Rough figures, taken from calculations and perturbed at random

Formula, Symmetry, Case, Functional, Remark, Result
wurtzite GaN, P63mc, single F atom replacing N directly beside Al substituting for Ga, approximate HSE06, -, +2/0 transition level relative to the CBM (downward) 1.12 eV
La2O3, P-3m1, "Ga migration by the interstitial mechanism, hexagonal, charge +3", approximate r2SCAN, "The lowest form's or the saddle's largest moves, in the smaller cell and then in HSE06, add up to over 0.8 Å, so HSE06's value is less sure", activation energy for migration (within the (0 0 1) plane) 1.19 eV
polar orthorhombic HfO2, -, vacancy on the Hf site next to a H atom at an interstitial site, approximate HSE06, the host may rearrange around v_Hf–H_i(0); the host may rearrange around v_Hf(-1); v_Hf can rearrange into a lower defect, binding energy (positive if they attract) (v_Hf(-1) + H_i(+1) → v_Hf–H_i(0)) 1.54 eV
α-Al2O3, -, nearest-neighbour configuration of the Y-on-Al substitution and Hf substituting for Al, approximate HSE06, some electrons of Hf_Al–Y_Al(-2) may be the host's own; some electrons of Hf_Al(-2) may be the host's own, binding energy (positive if they attract) (Hf_Al(-2) + Y_Al(0) → Hf_Al–Y_Al(-2)) 1.03 eV
"crystalline InGaZnO4, with Ga and Zn ordered in rows", -, nearest-neighbor pair of a Zn vacancy and substitutional Al on the Zn sublattice, approximate HSE06, -, binding energy (positive if they attract) (Fermi level at the conduction band's bottom) 0.55 eV
silicon, -, one Sn atom in place of a host Si atom and C at an interstitial site side by side, approximate HSE06, -, binding energy for all-neutral constituents 0.13 eV
3C-SiC, -, complex of N at a site normally held by C and one O atom in place of a host C atom at nearest-neighbour separation, approximate HSE06, -, pair binding energy at total charge +3 -1.09 eV
"In0.5Ga0.5As, with In and Ga in alternate (001) planes (the real alloy is mostly random)", -, complex of Te in place of one As atom and a vacancy on the As site, approximate HSE06, -, pair binding energy at total charge 0 0.26 eV
HfZrO4, Pc, "Al_Zr-La_Hf pair, an ordered alloy", approximate HSE06, the host may rearrange around Al_Zr–La_Hf(+2); the host may rearrange around Al_Zr–La_Hf(+1), transition level below conduction band (+2/+1) 4.54 eV
WS2, -, "+2 state of interstitial Zn atoms, bulk 2H", approximate HSE06, -, migration enthalpy (within the (0 0 1) plane) 0.16 eV
wurtzite AlN, -, substitutional Ga on the Al site as a nearest neighbour of a single Be atom replacing Al, approximate HSE06, -, charge-neutral pair binding energy -0.55 eV
Sc2O3, Ia-3, "migration of interstitial Cu, bixbyite, charge +1", approximate r2SCAN, -, kinetic barrier to long-range diffusion (in all three dimensions) 0.1 eV
Ni, -, "Ni-site Pd with an adjacent Ni vacancy, fcc", approximate r2SCAN, -, migration enthalpy (in all three dimensions) 1.19 eV
ZnSe, F-43m, "migration of interstitial boron, zinc-blende, charge +3", approximate r2SCAN, -, hopping barrier for long-range diffusion (in all three dimensions) 1.59 eV
rhombohedral LaAlO3, -, "Zr_int, q = +2, unpaired electrons: 2", approximate HSE06, "In HSE06 the form with 0 unpaired electrons is 0.20 eV lower, and its own barrier is 2.22 eV", migration barrier (in all three dimensions) 1.41 eV
monoclinic ZrO2, -, Cl_O substitutional defect immediately neighbouring one Hf atom in place of a host Zr atom, approximate HSE06, -, binding energy with pair and constituents neutral 0.5 eV
β-Ga2O3, -, 1NN complex of substitutional Sn on the Ga site with C at a site normally held by O, approximate HSE06, -, stabilization energy of the pair in C_O(0) + Sn_Ga(+1) → C_O–Sn_Ga(+1) 0.42 eV
zinc-blende GaAs, -, nearest-neighbour pair of Si occupying one As site and a single Si atom replacing As, approximate HSE06, -, binding energy (positive if they attract) (Fermi level at the valence band's top) 0.49 eV
bixbyite In2O3, -, fluorine atom at an interstitial site beside a Si_In substitution, approximate HSE06, the host may rearrange around Si_In–F_i(+1); Si_In–F_i(0) is lower with its parts further apart; Si_In–F_i can rearrange into a lower defect, ε(+1/0) above the valence band maximum 1.41 eV
diamond, -, Ar in interstitial configuration in charge state 0, approximate r2SCAN, At the highest saddle the closed shell isn't the lowest electronic state, migration barrier (in all three dimensions) 2.9 eV
α-quartz SiO2, -, Hf at a Si site next to Mg in place of one Si atom, approximate HSE06, the host may rearrange around Hf_Si–Mg_Si(0); the host may rearrange around Mg_Si(0), binding energy for Hf_Si(0) + Mg_Si(0) → Hf_Si–Mg_Si(0) 1.77 eV
GeO2, P3121, "Cl_O–V_O complex with charge +3, α-quartz", approximate HSE06, "The guest and the vacancy have formal charges of one sign, so they may repel, and be kept together only by the definition", long-range migration barrier (along [0 0 1]) 2.63 eV
sinoite (Si2N2O), -, Al at a site normally held by Si as a nearest neighbour of a single N vacancy, approximate HSE06, Al_Si–v_N(+2) can rearrange into a lower defect; Al_Si–v_N can rearrange into a lower defect; v_N(+3) can rearrange into a lower defect; v_N can rearrange into a lower defect, binding energy of the pair in charge state +2 2.46 eV
Y2O3, Ia-3, "interstitially diffusing Fe carrying total charge +3, bixbyite, unpaired electrons: 5", approximate HSE06, -, migration barrier (in all three dimensions) 1.75 eV